Surrogate-model predictions

ML-estimated r2SCAN+rVV10 gives an InNbO₄(111̄)/hexagonal ZnS(101̄0) [4H polytype] junction a work of separation (WoS) of 0.8 J/m². ML-estimated r2SCAN+rVV10 predicts that Cmcm La3TaO7(100) on P4/nmm CaHBr(001) has a work of separation (WoS) of 0.34 J/m². ML-estimated r2SCAN+rVV10 predicts that a monoclinic MoO₂(101̄)/TiAl₃(101) junction has a work of separation (WoS) of 3.57 J/m². ML-estimated r2SCAN+rVV10 gives a ScPdSb(110)/RuSb₂(110) junction a work of separation (WoS) of 1.62 J/m². ML-estimated r2SCAN+rVV10 predicts that a Ta₂GaC(0001)/Nb₅N₆(0001) junction has a work of separation (WoS) of 2.51 J/m². ML-estimated r2SCAN+rVV10 predicts that a CaO(100)/GdTaO₄(010) junction has a work of separation (WoS) of 0.74 J/m². ML-estimated r2SCAN+rVV10 predicts that a CrB₄(001)/TbZn(110) junction has a work of separation (WoS) of 3.31 J/m². ML-estimated r2SCAN+rVV10 gives Rh(001) on NbC(001) (rock salt structure) (remark: this method has passed no lab check, and failed one on pairs that react) an interfacial cleavage energy of 3.87 J/m². ML-estimated r2SCAN+rVV10 gives a Zr₅Te₄(100)/ScAlN₂(010) [wurtzite (10-10)] junction (remark: this method failed a lab check: work of separation) a work of separation (WoS) of 0.71 J/m². ML-estimated r2SCAN+rVV10 gives Si-terminated RuSi(111) with a Ti(0001) overlayer (remark: this method has passed no lab check, and failed one on pairs that react) an interfacial cleavage energy of 4.32 J/m². ML-estimated r2SCAN+rVV10 gives a Mo₂N(001)/V₃B₄(110) junction a work of separation (WoS) of 4.54 J/m². ML-estimated r2SCAN+rVV10 gives a V₈N(100)/TiW(100) [bcc (100)] junction a work of separation (WoS) of 4.75 J/m². ML-estimated r2SCAN+rVV10 predicts that layered boron nitride-structured BN(0001) with a Sr(001) overlayer (remark: this method failed its lab check) has an interfacial cleavage energy of 0.26 J/m². ML-estimated r2SCAN+rVV10 gives Pt-terminated PtCoO₂(0001) with a Ba(110) overlayer (remark: this method has passed no lab check, and failed one on pairs that react) an interfacial cleavage energy of 3.51 J/m². ML-estimated r2SCAN+rVV10 predicts that a Ba₃SnO(100)/Ni₃N(0001) junction has a work of separation (WoS) of 2.34 J/m². ML-estimated r2SCAN+rVV10 gives a LaPd₃(100)/MgAu(100) junction a work of separation (WoS) of 3.15 J/m². ML-estimated r2SCAN+rVV10 predicts that C2/m MgMoO4(110) on I4/mcm KInTe2(110) has a work of separation (WoS) of 0.41 J/m². ML-estimated r2SCAN+rVV10 gives a Mg(101̄0)/CoSi(100) junction a work of separation (WoS) of 2.19 J/m². ML-estimated r2SCAN+rVV10 predicts that an IrGe(001)/Bi₂Te₂S(0001) junction (remark: this method failed a lab check: work of separation) has a work of separation (WoS) of 0.63 J/m². ML-estimated r2SCAN+rVV10 gives I4/mmm Ca4As2O(001) on Fm-3m LiCl(100) a work of separation (WoS) of 0.4 J/m². ML-estimated r2SCAN+rVV10 gives a DyH₂(111)/FePt(001) junction a work of separation (WoS) of 2.76 J/m². ML-estimated r2SCAN+rVV10 predicts that a TiSi₂(001) (Fddd)/RuGa₂(010) junction (remark: this method failed a lab check: work of separation) has a work of separation (WoS) of 3.68 J/m². ML-estimated r2SCAN+rVV10 predicts that a NbP(103)/VTc(100) junction has a work of separation (WoS) of 4.18 J/m². ML-estimated r2SCAN+rVV10 predicts that a Ca(110)/Hf₅Ge₃(101̄0) junction has a work of separation (WoS) of 1.82 J/m².